# A fitted model's guesses for materials that may not exist (not first-principles results)

[ML-r²SCAN+rVV10 with HSE06 band edges] orthorhombic Sb2S3(100)/cubic BP(110) interface: valence band offset (Sb2S3 relative to BP) = -0.54 eV
[ML-r²SCAN] MnIn (101) [P4/mmm]: electron work function = 4.27 eV
[ML-r²SCAN] La3TiMnInTe7 [Pmm2], for T = 300 K: isotope-pure lattice thermal conductivity (LTC) = 0.84 W/m-K
[ML-r²SCAN with HSE06 band edges] AlAs [F-43m], substitutional nitrogen impurity at the arsenic site (NAs) (remark: further charges may be stable): (0/-1) level relative to the valence band maximum = 2.00 eV
[ML-r²SCAN+rVV10] Cs2VPb2AuSe8 [C2/c] (remark: without LO-TO splitting): maximum zone-center phonon frequency (no LO-TO splitting) = 342 1/cm
[ML-r²SCAN] Cd5Ge4Te4S5 (10-17) [R3c]: IP = 5.29 eV
[ML-HSE06] NaLiThSe3 [Cmcm]: predicted E_g = 2.99 eV
[ML-r²SCAN+rVV10] Y3Sc12Se16 [Fmmm] (remark: without LO-TO splitting): maximum zone-center phonon frequency (no LO-TO splitting) = 287 1/cm
[ML-r²SCAN] MgHgSi [F-43m], (100) surface: specific surface energy = 0.60 J/m2
[ML-r²SCAN+rVV10] a-La0.69Mg0.31O0.538N0.538 (remark: a learned potential made the glass): formation energy per atom = -2.23 eV per atom
[ML-r²SCAN+rVV10] KRb3SO [P-1]: predicted E_g = 1.74 eV
[ML-r²SCAN+rVV10] amorphous Si88B12 oxynitride with 24% N (remark: a learned potential made the glass): formation energy per atom = -2.38 eV per atom
[ML-r²SCAN] Li8Ag [I4/mmm]: bulk modulus B = 17.5 GPa
[ML-r²SCAN with hybrid band edges] amorphous Si2Y2O7 on monolayer MoS2 (remark: a learned potential made the glass; this method failed a lab check): conduction band offset (Si2Y2O7 relative to MoS2) = 3.02 eV
[ML-r²SCAN] LaMgPt [I-42m]: E_form = -0.90 eV per atom
[ML-HSE06+SOC] Cd0.5625Zn0.4375Se/Zn0.125Cd0.25Mg0.625Se on a (110) In0.8125Al0.1875As substrate (remark: this method failed a lab check): conduction band offset (Zn0.125Cd0.25Mg0.625Se relative to Zn0.4375Cd0.5625Se) = 0.58 eV